Estimated by a model fitted to DFT

monoclinic HfO2, complex formed by an interstitial vanadium atom and an In dopant on a Hf site
functional: ML-HSE
binding energy for In(Hf)[−1] + vanadium(i)[−1] ⇌ (In(Hf)–vanadium(i))[−2] (positive means attraction): 0.17 eV

zinc-blende SiC, Pd occupying one Si site adjacent to a single Ru atom replacing Si
functional: ML-HSE06
binding energy (positive if they attract) (Pd_Si(-1) + Ru_Si(+1) → Pd_Si–Ru_Si(0)): 1.11 eV